Estimates from a network trained on simulations for possibly hypothetical materials (not calculations).

Hg2ZnF6 (space group P4_2/ncm, no. 138); ML-r2SCAN; mh (∥ ab) 2.8 mₑ
Ba8In4Bi4Te5S15 (space group Cmc2_1, no. 36); ML-r²SCAN+rVV10; vibrational Helmholtz free energy at 1000 K -465 meV per atom